Output of a DFT surrogate for possibly hypothetical materials (not first-principles results):

| Crystal | Symmetry | System | Functional | Remark | Result |
|---|---|---|---|---|---|
| Mg3Sc2Al3Cr2Fe2 | P31m | - | ML-r2SCAN | - | energy of formation -0.1 eV/atom |
| Ac2PbAt2 | R-3m | (01-15) surface | ML-r²SCAN+rVV10 | - | ionization energy 3.9 eV |
| monoclinic Rb4Cu3PdSe2Cl16 | Pm | - | ML-r²SCAN+U+rVV10 | - | predicted band gap 0.5 eV |
| cubic TaMoZn4 | F-43m | - | ML-PBEsol | - | predicted band gap 0.0 eV |
| 1L-phosphorene/Ta2Se interface | - | - | ML-r²SCAN+rVV10 | - | unrelaxed work of separation 0.4 J/m² |
| tetragonal YCoCa5 | P4/mmm | - | ML-r2SCAN | - | phonon-limited resistivity at 300 K 38 μΩ cm |
| Mg3Ti9Al16Te3Pt | R-3m | - | ML-r2SCAN | - | phonon-limited resistivity at 300 K 65 μΩ cm |
| amorphous Nb0.46Sr0.44Si0.1O1.79 | - | - | ML-r²SCAN+rVV10 | a learned potential made the glass | Young's modulus 60 GPa |